These calculated values have been blurred a little, so none is exact

When the Al_Hf-Lu_Hf complex in monoclinic HfO2 is calculated with approximate HSE06 (remark: the host may rearrange around Al_Hf–Lu_Hf(0)), the complex binding energy for total charge 0 is 1.24 eV.
We ran approximate HSE06 on the Ga-on-Hf substitution adjacent to Ga on the Hf sublattice in HfZrO4 (Pc) (an ordered alloy) (remark: the host may rearrange around Ga_Hf–Ga_Hf(0)) and found that its E_B (neutral) is 1.78 eV.
We ran approximate HSE06 on the Zn-on-Ga substitution with a single Be atom replacing Ga as its nearest neighbour in monoclinic Ga2O3 and found that its charge-neutral pair binding energy is 1.03 eV.
We ran approximate HSE06 on B occupying one C site in the first coordination shell of the C monovacancy in diamond and found that its binding energy for B_C(-1) + v_C(-1) → B_C–v_C(-2) is -0.85 eV.
When the Ca-on-Al substitution and the Y_Al substitutional defect on neighbouring sites in w-AlN is calculated with approximate HSE06, the Fermi-level-dependent binding energy at the valence band's top is 0 eV.
When the first-neighbour pair formed by the Si_Zr substitutional defect and one Mg atom in place of a host Zr atom in m-ZrO2 is calculated with approximate HSE06 (remark: the host may rearrange around Mg_Zr–Si_Zr(0)), the binding energy with pair and constituents neutral is 0.67 eV.
When Ca on the Al site paired with an O vacancy in α-Al2O3 (R-3c) is calculated with approximate HSE06, the binding energy in the neutral charge state is 5 eV.
When Al on Ge's site next to a vacancy of O in rutile GeO2 is calculated with approximate HSE06, the neutral binding energy is 3.11 eV.
When one Y atom in place of a host La atom directly beside the Zr-on-La substitution in hexagonal La2O3 (P-3m1) is calculated with approximate HSE06, the pair binding energy at total charge +1 is 0.22 eV.
When Ti on Si's site next to a vacancy of C in 4H-SiC is calculated with approximate HSE06, the binding energy for Ti_Si(0) + v_C(-2) → Ti_Si–v_C(-2) is 3.59 eV.
We ran approximate HSE06 on O at an interstitial site next to substitutional As on the Si site in α-quartz SiO2 and found that its binding energy (positive if they attract) (Fermi level at mid-gap) is 2.83 eV.
When the nearest-neighbour pair of a single Si atom replacing B and the N vacancy in bulk hexagonal BN is calculated with approximate HSE06, the complex binding energy for total charge +1 is 2.72 eV.
When a V_O vacancy beside a fluorine atom occupying an oxygen site in rhombohedral LaAlO3 is calculated with approximate HSE06, the association energy for F_O(+1) + v_O(+1) → F_O–v_O(+2) is -0.07 eV.
We ran approximate HSE06 on a missing Ga atom beside substitutional Zn on the Ga sublattice in InGaZnO4 (P2/m) (an ordered alloy) (remark: the host may rearrange around Zn_Ga–v_Ga(-1); the host may rearrange around v_Ga(0); v_Ga can rearrange into a lower defect) and found that its reaction energy gain for Zn_Ga(-1) + v_Ga(0) → Zn_Ga–v_Ga(-1) is 0.65 eV.
When Hf at an In site paired with a Ti_In substitution in bixbyite In2O3 is calculated with approximate HSE06, the binding energy associated with Hf_In(+1) + Ti_In(+1) → Hf_In–Ti_In(+2) is -0.4 eV.
We ran approximate HSE06 on a vacant O site beside a vacant Hf site in HfSiO4 (I41/amd) (remark: v_Hf–v_O(-4) may not be converged; v_Hf(-4) may not be converged) and found that its pair binding energy (v_Hf(-4) + v_O(0) → v_Hf–v_O(-4)) is 0.83 eV.